{"compound": "CaLaCuSe2S", "space_group": "Cmcm", "system": "neutral Cu-site vacancy, under copper-rich conditions", "method": "ML-r2SCAN", "defect formation energy [eV]": 0.69}
{"compound": "PbTi9O20", "space_group": "C2/m", "system": "neutral O-site vacancy, under oxygen-rich conditions", "method": "ML-r2SCAN", "defect formation energy [eV]": 1.41}
{"compound": "SrRhIrO6", "space_group": "P312", "system": "neutral Sr-site vacancy, under strontium-rich conditions", "method": "ML-r2SCAN", "defect formation energy [eV]": 9.07}
{"compound": "Ba2CaB6O12", "space_group": "R-3c", "system": "neutral O-site vacancy, under oxygen-rich conditions", "method": "ML-HSE06", "defect formation energy [eV]": 5.88}
{"compound": "Ba2MgMoO6", "space_group": "Fm-3m", "system": "neutral Mo vacancy, Mo-rich", "method": "ML-r2SCAN", "defect formation energy [eV]": 14.92}
{"compound": "Pr2PdGa7", "space_group": "P-4m2", "system": "neutral Ga-site vacancy, under gallium-rich conditions", "method": "ML-r2SCAN", "defect formation energy [eV]": 0.58}
{"compound": "PbLaRhTiO6", "space_group": "Pc", "system": "neutral O vacancy, O-rich", "method": "ML-r2SCAN", "defect formation energy [eV]": 3.64}
{"compound": "K2Sr2Te3", "space_group": "R-3m", "system": "neutral Te-site vacancy, under tellurium-rich conditions", "method": "ML-r2SCAN", "defect formation energy [eV]": 4.41}
{"compound": "Mn3Ga", "space_group": "Pm-3m", "system": "neutral Ga vacancy, Ga-rich", "method": "ML-r2SCAN", "defect formation energy [eV]": 2.51}
{"compound": "CaTaO4", "space_group": "P-1", "system": "neutral Ca-site vacancy, under calcium-rich conditions", "method": "ML-r2SCAN", "defect formation energy [eV]": 10.45}
{"compound": "Y2RuIr3Ga4", "space_group": "P-4m2", "system": "neutral Ir-site vacancy, under iridium-rich conditions", "method": "ML-r2SCAN", "defect formation energy [eV]": 1.27}
{"compound": "Ba3In2O6", "space_group": "I4/mmm", "system": "neutral O-site vacancy, under oxygen-rich conditions", "method": "ML-r2SCAN+rVV10", "defect formation energy [eV]": 3.72}
{"compound": "FeGa3", "space_group": "P42/mnm", "system": "neutral Fe-site vacancy, under iron-rich conditions", "method": "ML-r2SCAN", "defect formation energy [eV]": 2.17}
{"compound": "LuVO4", "space_group": "P2/c", "system": "neutral O-site vacancy, under oxygen-rich conditions", "method": "ML-r2SCAN", "defect formation energy [eV]": 3.71}
{"compound": "Si2O", "space_group": "P-3m1", "system": "neutral Si-site vacancy, under silicon-rich conditions", "method": "ML-r2SCAN", "defect formation energy [eV]": 2.15}
{"compound": "PrMn2Si2", "space_group": "I4/mmm", "system": "neutral Mn vacancy, Mn-rich", "method": "ML-r2SCAN", "defect formation energy [eV]": 1.86}
{"compound": "Li2CdPt3", "space_group": "P6/mmm", "system": "neutral Pt vacancy, Pt-rich", "method": "ML-r2SCAN", "defect formation energy [eV]": 1.52}
{"compound": "Pt2Si3", "space_group": "P63/mmc", "system": "neutral Si-site vacancy, under silicon-rich conditions", "method": "ML-r2SCAN", "defect formation energy [eV]": 0.65}
{"compound": "BaPd3In3", "space_group": "Pmmn", "system": "neutral In-site vacancy, under indium-rich conditions", "method": "ML-r2SCAN", "defect formation energy [eV]": 1.67}
{"compound": "ScInSe3", "space_group": "Cmc21", "system": "neutral Sc vacancy, Sc-rich", "method": "ML-r2SCAN+rVV10", "defect formation energy [eV]": 7.47}
{"compound": "Bi2MgZrO6", "space_group": "R3", "system": "neutral Mg-site vacancy, under magnesium-rich conditions", "method": "ML-r2SCAN", "defect formation energy [eV]": 8.06}
{"compound": "Ga6Se7", "space_group": "P3m1", "system": "neutral Se-site vacancy, under selenium-rich conditions", "method": "ML-r2SCAN", "defect formation energy [eV]": 2.30}
{"compound": "Sr6Ga2SiPd2O4", "space_group": "C2", "system": "neutral Sr-site vacancy, under strontium-rich conditions", "method": "ML-r2SCAN+rVV10", "defect formation energy [eV]": 2.97}
{"compound": "Sr2ZrSnO6", "space_group": "Fm-3m", "system": "neutral O vacancy, O-rich", "method": "ML-r2SCAN", "defect formation energy [eV]": 5.11}
{"compound": "Cd2AsTe", "space_group": "R-3m", "system": "neutral Cd-site vacancy, under cadmium-rich conditions", "method": "ML-r2SCAN+rVV10", "defect formation energy [eV]": 1.22}
{"compound": "CuSiO3", "space_group": "Pbcm", "system": "neutral O-site vacancy, under oxygen-rich conditions", "method": "ML-r2SCAN+rVV10", "defect formation energy [eV]": 4.41}
{"compound": "Ca4Ir7P6", "space_group": "Im-3m", "system": "neutral Ca vacancy, Ca-rich", "method": "ML-r2SCAN", "defect formation energy [eV]": 2.76}
{"compound": "Al4As3N", "space_group": "P-43m", "system": "neutral As-site vacancy, under arsenic-rich conditions", "method": "ML-r2SCAN", "defect formation energy [eV]": 3.22}
{"compound": "Cu2ZnSiTe4", "space_group": "I-42m", "system": "neutral Cu-site vacancy, under copper-rich conditions", "method": "ML-r2SCAN+rVV10", "defect formation energy [eV]": 0.01}
{"compound": "GaCo2", "space_group": "P63/mmc", "system": "neutral Co-site vacancy, under cobalt-rich conditions", "method": "ML-r2SCAN", "defect formation energy [eV]": 0.56}
{"compound": "Sr3Sc3Al4Zn3CuNi2", "space_group": "Immm", "system": "neutral Sr-site vacancy, under strontium-rich conditions", "method": "ML-r2SCAN", "defect formation energy [eV]": 2.29}
{"compound": "Zr3AlF", "space_group": "Cmcm", "system": "neutral Al vacancy, Al-rich", "method": "ML-r2SCAN", "defect formation energy [eV]": 3.00}